README: all listed values are machine-learned estimates of what the stated method would give and should not be cited as calculations or measurements. Some random noise has been added.

The ML-predicted HSE06 number for the neutral-interstitial binding energy of S at an interstitial site added to the vacancy-centred Zn4V cluster in germanium is 5.2 eV.
Based on ML-predicted r2SCAN, the dopant segregation energy for one Zn atom in place of a host Ge atom at the interface of NiGe on Ge(001) (remark: an idealized interface) is estimated at -0.75 eV.
Result for CuAl2-type Ni2B(112) coated with Au(001), with 1.3e15 atoms/cm² of N at the boundary (remark: this method has passed no lab check, and failed one on pairs that react), ML-predicted r2SCAN+rVV10 level, relaxed separation work (lower of the values for leaving the impurity on the film or on the substrate): 0.8 J/m².
For zinc-blende BAs containing the Hf_i defect and Ca on the B sublattice as nearest neighbours, the pair stabilization energy (energy saved by combining two neutral defects into a neutral complex) expected from ML-predicted HSE06 is 3.1 eV.
ML-predicted HSE06 neutral binding energy (referenced to the two isolated neutral defects, positive if pairing is favoured) for bixbyite Sc2O3 with the Ru interstitial sitting right next to a single Zn atom replacing Sc: 4.5 eV.
For reference, the ML-predicted HSE06 neutral complex binding energy for zinc-blende ZnSe containing Y occupying one Zn site and Si occupying one Zn site as nearest neighbours is 0.53 eV.
The interfacial work of separation (both surfaces relaxed, impurity retained by the one that binds it more strongly) that ML-predicted r2SCAN+rVV10 assigns to Cr(110) on TaN(110) (rock salt structure) with 2.4e14 atoms/cm² of P between them (remark: this method has passed no lab check, and failed one on pairs that react) is 3.7 J/m2.
Question: For Ta-ended TaN(0001) (ε-TaN structure) coated with Ni(001), with an amount of C equivalent to 0.33 ML at the boundary (remark: not checked against measurements), what is the relaxed film-substrate work of separation in ML-predicted r2SCAN? Answer: about 5.3 J/m².
